Estimates from a network trained on simulations:

According to ML-r2SCAN, CdSc4Se6 (space group Cmcm) has a bulk elastic modulus of 66 GPa.
At the ML-r2SCAN+rVV10 level, the (001) surface of potassium dichloroargentate (KAgCl2) (space group Cmcm) shows a surface energy of 0.3 J m-2.